compound, space group, theory, result
AuCH₅SBr₃, #1, ML-HSE06, predicted E_gap 1.3 eV
P6₃22 SrTa₄O₁₁(101̄2) on Fm3̄m ZrO₂(110), -, ML-r2SCAN+rVV10 with HSE06 band edges, VBO (SrTa₄O₁₁ relative to ZrO₂) 0.0 eV